Surrogate-model predictions

compound & method & remark & result \\
\hline
BPO4(100) with an Au(100) overlayer & estimated r2SCAN+rVV10 & this method failed a lab check: work of separation & ideal work of separation (W_sep) 0.3 J/m^2 \\
P6/mmm LaCu2(10-11) on Pnma PdSi(111) & estimated r2SCAN+rVV10 & - & ideal work of separation (W_sep) 2.74 J/m^2 \\
VIr3(111) with a V2AlC(0001) overlayer & estimated r2SCAN+rVV10 & - & ideal work of separation (W_sep) 5.91 J/m^2 \\
P6/mmm LaCu2(10-11) on Pnma NdRhO3(001) & estimated r2SCAN+rVV10 & this method failed a lab check: work of separation & ideal work of separation (W_sep) 3.23 J/m^2 \\
Ca2Al2O5(010) with an Os(0001) overlayer & estimated r2SCAN+rVV10 & this method failed a lab check: work of separation & ideal work of separation (W_sep) 1.59 J/m^2 \\
HfSiS(001) with a bcc W(100) overlayer & estimated r2SCAN+rVV10 & - & ideal work of separation (W_sep) 2.46 J/m^2 \\
TiB2(10-11) with a Mo3B2(110) overlayer & estimated r2SCAN+rVV10 & - & ideal work of separation (W_sep) 5.9 J/m^2 \\
Cu2ZnGeTe4(001) with a CoO(100) overlayer & estimated r2SCAN+rVV10 & - & ideal work of separation (W_sep) 0.96 J/m^2 \\
PtSe2(0001) with a Hf2Si(101) overlayer & estimated r2SCAN+rVV10 & - & ideal work of separation (W_sep) 1.76 J/m^2 \\
TbMg(110) with an Y2C(0001) overlayer & estimated r2SCAN+rVV10 & - & ideal work of separation (W_sep) 1.64 J/m^2 \\
ZnSiAs2(110) with an AlSb(110) overlayer & estimated r2SCAN+rVV10 & - & ideal work of separation (W_sep) 0.88 J/m^2 \\
Fm-3m ScSb(100) on P6/mmm TiB2(0001) & estimated r2SCAN+rVV10 & - & ideal work of separation (W_sep) 3.11 J/m^2 \\
ZnAl2S4(110) with a Mo3Te4(11-20) overlayer & estimated r2SCAN+rVV10 & this method failed a lab check: work of separation & ideal work of separation (W_sep) 0.43 J/m^2 \\
BaWO4(001) with a NdCd(110) overlayer & estimated r2SCAN+rVV10 & this method failed a lab check: work of separation & ideal work of separation (W_sep) 0.97 J/m^2 \\
TaN(10-10) [P-6m2] with an Ir2P(110) overlayer & estimated r2SCAN+rVV10 & - & ideal work of separation (W_sep) 2.35 J/m^2 \\
Tl2PtCl6(100) with an InGaO3(10-12) overlayer & estimated r2SCAN+rVV10 & - & ideal work of separation (W_sep) 0.41 J/m^2 \\
AuSn4(010) with a TiC(100) overlayer & estimated r2SCAN+rVV10 & - & ideal work of separation (W_sep) 1.35 J/m^2 \\
KF(100) with a NbRh3(110) overlayer & estimated r2SCAN+rVV10 & this method failed a lab check: work of separation & ideal work of separation (W_sep) 0.87 J/m^2 \\
Mo3Ga(110) with a Zr3Te(110) overlayer & estimated r2SCAN+rVV10 & - & ideal work of separation (W_sep) 4.73 J/m^2 \\
TaN(10-10) [P-6m2] with a SrAg5(10-10) overlayer & estimated r2SCAN+rVV10 & - & ideal work of separation (W_sep) 1.84 J/m^2 \\
I4/mmm MoSi2(001) on Pm-3m KMgF3(100) & estimated r2SCAN+rVV10 & this method failed a lab check: work of separation & ideal work of separation (W_sep) 0.52 J/m^2 \\
SiSe2(100) with a TaN(10-11) [P-6m2] overlayer & estimated r2SCAN+rVV10 & this method failed a lab check: work of separation & ideal work of separation (W_sep) 2.25 J/m^2 \\
K3Sb(0001) with a Ti2GaN(0001) overlayer & estimated r2SCAN+rVV10 & this method failed a lab check: work of separation & ideal work of separation (W_sep) 0.84 J/m^2 \\
Fm-3m TiC(100) on R-3m CuFeO2(01-12) & estimated r2SCAN+rVV10 & this method failed a lab check: work of separation & ideal work of separation (W_sep) 2.22 J/m^2 \\
TlI(111) with an InSe(0001) [P-6m2] overlayer & estimated r2SCAN+rVV10 & - & ideal work of separation (W_sep) 0.22 J/m^2 \\
RuAl(110)/ZnTiO3(0001) stack & estimated r2SCAN+rVV10 & this method failed a lab check: a work of adhesion's change between two substrates & separation work 1.28 J/m^2 \\
Mg2Ge(111) with a NaHoS2(10-11) overlayer & estimated r2SCAN+rVV10 & - & ideal work of separation (W_sep) 0.71 J/m^2 \\
La(111)/Zr-terminated CaZrO3(010) stack & estimated r2SCAN+rVV10 & this method failed a lab check: a work of adhesion's change between two substrates & separation work 1.55 J/m^2 \\
P42/mmc PtS(110) on I4/mmm Ca4Bi2O(001) & estimated r2SCAN+rVV10 & - & ideal work of separation (W_sep) 1.58 J/m^2 \\
Pn-3m SiC2N4(110) on Fm-3m Rb2PtCl6(110) & estimated r2SCAN+rVV10 & - & ideal work of separation (W_sep) 0.53 J/m^2 \\
Ba2MgWO6(111) with a CaF2(111) overlayer & estimated r2SCAN+rVV10 & - & ideal work of separation (W_sep) 0.71 J/m^2 \\
Bi(0001) with a TiRu(111) overlayer & estimated r2SCAN+rVV10 & - & ideal work of separation (W_sep) 2.54 J/m^2 \\